{"compound": "Zr3O(0001) on Ni3Si(110)", "method": "ML-r²SCAN+rVV10", "remark": "this method failed a lab check", "interfacial work of separation [J/m^2]": 5.07}
{"compound": "Co2Si", "space_group": "Pnma", "system": "(011) surface", "method": "ML-r²SCAN", "DFT-r2SCAN adsorption energy of atomic hydrogen [eV]": -0.67}
{"compound": "melt-quenched amorphous (Ga2O3)0.75(Al2O3)0.25", "method": "ML-r²SCAN", "remark": "a learned potential made the glass", "predicted band gap Eg including band-tail states [eV]": 3.30}
{"compound": "Na3VO3Se", "space_group": "R3c", "system": "at 300 K", "method": "ML-r²SCAN", "isotopically pure lattice thermal conductivity [W/m-K]": 1.13}